1. Cd2ScAlSe5 [Cmc21, No. 36]: ML-r²SCAN+rVV10 and r²SCAN maximum polar LO phonon wavenumber 423 cm⁻¹
2. Sb2O2(MoO4) [Cmcm, No. 63]: ML-r²SCAN and r²SCAN+rVV10 maximum polar LO phonon wavenumber 939 cm⁻¹
3. Ba2SrBi2 [P-3m1, No. 164]: ML-r²SCAN+rVV10 and r²SCAN maximum polar LO phonon wavenumber 125 cm⁻¹
4. Mg2AlAsN4 [I-4, No. 82]: ML-r²SCAN maximum polar LO phonon wavenumber 871 cm⁻¹
5. SrGeSeO6 [P-31c, No. 163]: ML-r²SCAN maximum polar LO phonon wavenumber 745 cm⁻¹
6. LaZrSbO6 [P312, No. 149]: ML-r²SCAN maximum polar LO phonon wavenumber 692 cm⁻¹
7. PtTeO3 [P21/m, No. 11]: ML-r²SCAN and r²SCAN+rVV10 maximum polar LO phonon wavenumber 727 cm⁻¹
8. Sr3NiPtO6 [R-3c]: ML-r²SCAN+U and HSE06 maximum polar LO phonon wavenumber 649 cm⁻¹
9. Sr2SiTe2Se2 [P21/m, No. 11]: ML-r²SCAN and r²SCAN+rVV10 maximum polar LO phonon wavenumber 428 cm⁻¹
10. AuInS2 [R-3m]: ML-r²SCAN maximum polar LO phonon wavenumber 382 cm⁻¹
11. Sr5Ca3S8 [R-3m]: ML-r²SCAN and r²SCAN+rVV10 maximum polar LO phonon wavenumber 312 cm⁻¹
12. BaCa5Se6 [C2/m, No. 12]: ML-r²SCAN and r²SCAN+rVV10 maximum polar LO phonon wavenumber 258 cm⁻¹
13. Mg6HoSc(BO3)6 [R-3, No. 148]: ML-r²SCAN maximum polar LO phonon wavenumber 1413 cm⁻¹
14. In4Se3S [C2, No. 5]: ML-r²SCAN+rVV10 and r²SCAN maximum polar LO phonon wavenumber 297 cm⁻¹
15. SrMg2P2 [P-3m1, No. 164]: ML-r²SCAN maximum polar LO phonon wavenumber 378 cm⁻¹
16. K2LiAl5S9 [Pc, No. 7]: ML-r²SCAN and r²SCAN+rVV10 maximum polar LO phonon wavenumber 559 cm⁻¹
17. Al6Ga2Sb3AsP4 [I-42d]: ML-r²SCAN and r²SCAN+rVV10 maximum polar LO phonon wavenumber 440 cm⁻¹
18. AlSe4 [C2/c, No. 15]: ML-r²SCAN+rVV10 and PBEsol+U maximum polar LO phonon wavenumber 415 cm⁻¹
19. CsAuTeS2 [C2/m]: ML-r²SCAN+rVV10 and r²SCAN maximum polar LO phonon wavenumber 370 cm⁻¹
20. AlSiTe3 [R-3, No. 148]: ML-r²SCAN and r²SCAN+rVV10 maximum polar LO phonon wavenumber 411 cm⁻¹
21. In4Ga8Te9Se3 [Cm, No. 8]: ML-r²SCAN and r²SCAN+rVV10 maximum polar LO phonon wavenumber 261 cm⁻¹
22. Li6Ca5P3Se13ClO6 [P1, No. 1]: ML-r²SCAN maximum polar LO phonon wavenumber 885 cm⁻¹
23. Mg2Zr5O12 [P1]: ML-r²SCAN maximum polar LO phonon wavenumber 776 cm⁻¹
24. Hf4Br3N4Cl [Pmm2, No. 25]: ML-r²SCAN and r²SCAN+rVV10 maximum polar LO phonon wavenumber 764 cm⁻¹